Machine-learning estimates for real and hypothetical materials:

With ML-PBEsol, we obtain for Ge1 N1 Ta2 (C2/m) an incompressibility of 222 GPa.